Rough figures, taken from calculations and perturbed at random.

Entry for a pair made of a vacancy on the silicon sublattice and an oxygen-on-carbon substitution (V_Si–O_C) in 3C-SiC (No. 216): approximate r2SCAN E(0/1+) - E_VBM = 0.2 eV.
We report the approximate r2SCAN E(3-/2-) - E_VBM for C on O's site next to Y on Hf's site in monoclinic HfO2 (P21/c) as 3.06 eV.
For the E(0/1+) - E_VBM for a pair made of a nitrogen-on-oxygen substitution and a lithium-on-gallium substitution (N_O–Li_Ga) in beta-Ga2O3, the approximate HSE06 value is 2.5 eV.
Property: E(0/1+) - E_VBM; system: O on As's site in zinc-blende AlAs (F-43m); approximate r2SCAN value: about 0.9 eV.
Density functional theory with approximate HSE06 puts the E(3-/2-) - E_VBM for a pair made of a vacancy on the oxygen sublattice and a hafnium-on-aluminum substitution (V_O–Hf_Al) in alpha-Al2O3 at 7.34 eV.
Turning to a pair made of an oxygen interstitial and a tin-on-indium substitution (O_i–Sn_In) in bixbyite In2O3, the approximate HSE06 E(1+/2+) - E_VBM amounts to 0.4 eV.
The approximate HSE06 functional places the E(1+/2+) - E_VBM for a pair made of fluorine at an interstitial site and a manganese-on-gallium substitution (F_i–Mn_Ga) in gallium nitride (GaN) (remark: Mn_Ga–F_i can rearrange into a lower defect) at about 0.42 eV.
The E(0/1+) - E_VBM obtained with approximate HSE06 for a pair made of a fluorine-on-oxygen substitution and a boron-on-silicon substitution (F_O–B_Si) in zircon-type HfSiO4 is about 0.7 eV.
Approximate HSE06 puts the E(0/1+) - E_VBM for a pair made of a nitrogen-on-oxygen substitution and a fluorine-on-oxygen substitution (N_O–F_O) in alpha-quartz SiO2 (No. 154) (remark: F_O–N_O(+1) has rearranged away from the named sites; F_O–N_O(0) has rearranged away from the named sites) at 1.21 eV.
